Estimates from a network trained on simulations for possibly hypothetical materials (not calculations).

When the point defect Cr_Al in andalusite (Al2SiO5) is calculated with ML-hybrid DFT (HSE06) (remark: further charges may be stable), the (+/0) charge transition level above the VBM is 1.45 eV.
When Pm on Ga's site in GaSb (P63mc) is calculated with ML-DD-RSH-CAM (remark: further charges may be stable; 4f levels left out), the (+/0) charge transition level above the VBM is 0.01 eV.
When the point defect Mg_Na in ZnNa2Si2S6 (Cc) is calculated with ML-DD-RSH-CAM (remark: further charges may be stable), the (+/0) charge transition level above the VBM is 4.25 eV.
When the point defect Ba_Sb in BaSb2B4O10 (P21/c) is calculated with ML-hybrid DFT (HSE06) (remark: further charges may be stable), the (+/0) charge transition level above the VBM is 0.65 eV.
We ran ML-hybrid DFT (HSE06) on the point defect N_O in Ge2N2O (Cmc21) (remark: further charges may be stable) and found that its (+/0) charge transition level above the VBM is 0.41 eV.
When As on O's site in SrO (Fm-3m) is calculated with ML-r2SCAN+rVV10 with HSE06 band edges (remark: further charges may be stable), the (+/0) charge transition level above the VBM is 1.84 eV.
When the point defect Pt_Al in AlCu2BTe4 (P-1) is calculated with ML-r2SCAN with HSE06 band edges (remark: further charges may be stable), the (+/0) charge transition level above the VBM is 0.13 eV.
When the point defect Cl_O in CdMg5O6 (C2/m) is calculated with ML-r2SCAN with HSE06 band edges (remark: further charges may be stable), the (+/0) charge transition level above the VBM is 4.57 eV.
We ran ML-hybrid DFT (HSE06) on the point defect Ir_Zn in leiteite zinc metaarsenite (remark: further charges may be stable) and found that its (+/0) charge transition level above the VBM is 2.32 eV.
We ran ML-r2SCAN with HSE06 band edges on the point defect V_As in Ga4InAl3As8 (Cmm2) (remark: further charges may be stable) and found that its (+/0) charge transition level above the VBM is 0.86 eV.
We ran ML-DD-RSH-CAM on the point defect As_Al in AlKRb2As2 (Ibam) (remark: further charges may be stable) and found that its (+/0) charge transition level above the VBM is 0.75 eV.
We ran ML-r2SCAN with HSE06 band edges on the point defect Y_Ca in cotunnite-type calcium fluoride (remark: further charges may be stable) and found that its (+/0) charge transition level above the VBM is 8.58 eV.